Rough figures, taken from calculations and perturbed at random

monoclinic hafnia (P2_1/c), interstitial nitrogen adjacent to a fluorine-for-oxygen substitution by approximate HSE06 hybrid DFT (remark: F_O–N_i(-2) can rearrange into a lower defect; F_O–N_i can rearrange into a lower defect; N_i(-3) can rearrange into a lower defect; the host may rearrange around N_i(-3); N_i can rearrange into a lower defect) → Eb (positive if bound) for (F_O–N_i) (q = -2) formed from F_O (q = +1) + N_i (q = -3) 0.96 eV
bixbyite indium(III) oxide, silicon-for-indium substitution adjacent to a hafnium-for-indium substitution by approximate HSE06 hybrid DFT → Eb (positive if bound) for neutral defects -0.11 eV
gallium nitride, diffusion of interstitial tungsten, 3+ charge state, unpaired electrons: 1 by approximate r2SCAN meta-GGA → energy barrier for migration within the (0 0 1) plane 1.48 eV
cubic boron arsenide, vacancy on the boron sublattice adjacent to a vacancy on the arsenic sublattice by approximate HSE06 hybrid DFT (remark: v_As–v_B(-1) can rearrange into a lower defect; v_As–v_B(-2) can rearrange into a lower defect; v_As–v_B can rearrange into a lower defect) → (-1/-2) thermodynamic transition level below the conduction band edge 1.1 eV
sinoite (disilicon dinitride oxide), oxygen-on-nitrogen antisite defect adjacent to a nitrogen-on-oxygen antisite defect by approximate HSE06 hybrid DFT → Eb (positive if bound) for (N_O–O_N) (q = 0) formed from N_O (q = -1) + O_N (q = +1) 0.95 eV
HfSiO4 (I41/amd), N on O's site by approximate HSE06 hybrid DFT (remark: N_O(+5) may not be converged; the host may rearrange around N_O(+5)) → (+5/+2) thermodynamic transition level above the valence band edge 1.17 eV
β-gallium(III) oxide (C2/m), hafnium-for-gallium substitution adjacent to a carbon-for-oxygen substitution by approximate HSE06 hybrid DFT (remark: C_O–Hf_Ga(+5) may not be converged; the host may rearrange around C_O–Hf_Ga(+5); C_O(+5) may not be converged) → Eb (positive if bound) for Fermi level at the host's own trapped hole's level -2.38 eV
tetragonal titanium dioxide (P4_2/mnm), diffusion of interstitial helium, rutile, neutral charge state by approximate r2SCAN meta-GGA → migration barrier Em in the [0 0 1] direction 0.48 eV
sapphire (aluminum oxide), germanium-for-aluminum substitution adjacent to a calcium-for-aluminum substitution by approximate HSE06 hybrid DFT → (0/-2) thermodynamic transition level above the valence band edge 6.12 eV
germanium, interstitial fluorine adjacent to aluminum on a lattice site by approximate HSE06 hybrid DFT → Eb (positive if bound) for (Al_Ge–F_i) (q = -2) formed from Al_Ge (q = -1) + F_i (q = -1) 0.66 eV
zinc-blende SiGe, interstitial hydrogen adjacent to a boron-for-silicon substitution, atomically ordered alloy by approximate HSE06 hybrid DFT (remark: B_Si–H_i(0) can rearrange into a lower defect; B_Si–H_i(-2) can rearrange into a lower defect; at or just beyond a band edge in HSE06) → (0/-2) thermodynamic transition level above the valence band edge 0.75 eV
cubic yttria (Ia-3), interstitial hydrogen adjacent to a germanium-for-yttrium substitution by approximate HSE06 hybrid DFT → Eb (positive if bound) for (Ge_Y–H_i) (q = +2) formed from Ge_Y (q = +1) + H_i (q = +1) 0.33 eV
monoclinic ZrO2 (P21/c), La on Zr's site next to Sr on Zr's site by approximate HSE06 hybrid DFT (remark: the host may rearrange around La_Zr–Sr_Zr(-1)) → (-1/-3) thermodynamic transition level above the valence band edge 1.56 eV
4H-silicon carbide, gallium-for-silicon substitution adjacent to a boron-for-silicon substitution by approximate HSE06 hybrid DFT → Eb (positive if bound) for (B_Si–Ga_Si) (q = -2) formed from B_Si (q = -1) + Ga_Si (q = -1) -0.89 eV
HfZrO4 (Pc), Al on Zr's site next to Ga on Hf's site, an ordered alloy by approximate HSE06 hybrid DFT → Eb (positive if bound) for (Al_Zr–Ga_Hf) (q = -2) formed from Al_Zr (q = -1) + Ga_Hf (q = -1) -0.17 eV
2H-molybdenum disulphide (P6_3/mmc), interstitial hydrogen adjacent to a selenium-for-sulfur substitution by approximate HSE06 hybrid DFT → Eb (positive if bound) for (Se_S–H_i) (q = +1) formed from Se_S (q = 0) + H_i (q = +1) 0.34 eV
monoclinic IGZO (P2/m), vacancy on the gallium sublattice adjacent to a zinc-on-gallium antisite defect, atomically ordered alloy by approximate HSE06 hybrid DFT (remark: the host may rearrange around Zn_Ga–v_Ga(-1); the host may rearrange around v_Ga(0); v_Ga can rearrange into a lower defect) → Eb (positive if bound) for (Zn_Ga–V_Ga) (q = -1) formed from Zn_Ga (q = -1) + V_Ga (q = 0) 0.09 eV
copper, vacancy-assisted diffusion of substitutional indium on copper sites by approximate r2SCAN meta-GGA → migration barrier for 3D percolation 1.01 eV
hexagonal tungsten disulfide (P6_3/mmc), diffusion of interstitial potassium, bulk 2H, 1+ charge state by approximate r2SCAN meta-GGA (remark: r2SCAN's barrier changed by -0.36 eV from the smaller supercell to the larger, so it may not be converged in the cell's size) → energy barrier for migration within the (0 0 1) plane 1.83 eV
aluminum arsenide, diffusion of interstitial manganese, 2+ charge state, unpaired electrons: 5 by approximate r2SCAN meta-GGA → migration barrier for 3D percolation 1.59 eV
trigonal silica (P3_221), diffusion of interstitial argon, α-quartz, neutral charge state by approximate r2SCAN meta-GGA → migration barrier Em in the [0 0 1] direction 0.11 eV
platinum, vacancy-assisted diffusion of substitutional zinc on platinum sites by approximate r2SCAN meta-GGA → migration barrier for 3D percolation 0.63 eV
BN (F-43m), Be on B's site next to interstitial H by approximate HSE06 hybrid DFT → (0/-2) thermodynamic transition level above the valence band edge 5.48 eV
argutite (germania), vacancy on the germanium sublattice by approximate HSE06 hybrid DFT (remark: v_Ge can rearrange into a lower defect) → (-2/-3) thermodynamic transition level above the valence band edge 1.48 eV
magnesium oxide, vacancy-assisted diffusion of substitutional scandium on magnesium sites, 1- charge state by approximate HSE06 hybrid DFT → migration barrier for 3D percolation 2.72 eV
hexagonal lanthana, carbon-for-oxygen substitution by approximate HSE06 hybrid DFT (remark: the host may rearrange around C_O(+2)) → (+2/0) thermodynamic transition level below the conduction band edge 2.5 eV
YOF (R-3m), Cr migration by the interstitial mechanism, rhombohedral, charge +3, unpaired electrons: 3 by approximate HSE06 hybrid DFT (remark: r2SCAN's barrier changed by +0.56 eV from the smaller supercell to the larger, so it may not be converged in the cell's size; In r2SCAN the search met a form with two or more host atoms on other elements' sites, 2.6 eV under the path's top) → energy barrier for migration within the (0 0 1) plane 3.56 eV
zinc oxide, sodium-for-zinc substitution adjacent to a lithium-for-zinc substitution by approximate HSE06 hybrid DFT (remark: a level of Li_Zn(0) may be missing; Li_Zn probably holds its hole too weakly here; a level of Na_Zn may be missing) → Eb (positive if bound) for p-type limit, EF = Ev 0.54 eV
TiN (Fm-3m), Mo migration by the vacancy mechanism, rock-salt, on Ti's site, paired with a vacancy of Ti by approximate r2SCAN meta-GGA (remark: The test that the top is a first-order saddle didn't settle) → migration barrier for 3D percolation 4.25 eV
cubic scandia (Ia-3), vacancy-assisted diffusion of substitutional yttrium on scandium sites, bixbyite, 3- charge state by approximate HSE06 hybrid DFT → migration barrier Em in the [1 1 -1] direction 2.75 eV
CuAu-type InGaAs2, vacancy on the indium sublattice adjacent to a sulfur-for-arsenic substitution, atomically ordered alloy by approximate HSE06 hybrid DFT (remark: v_In can rearrange into a lower defect) → Eb (positive if bound) for (S_As–V_In) (q = -2) formed from S_As (q = +1) + V_In (q = -2) + e⁻ 1.3 eV
gallium arsenide, zinc-for-gallium substitution adjacent to a beryllium-for-gallium substitution by approximate HSE06 hybrid DFT → Eb (positive if bound) for (Be_Ga–Zn_Ga) (q = -2) formed from Be_Ga (q = -1) + Zn_Ga (q = -1) -0.55 eV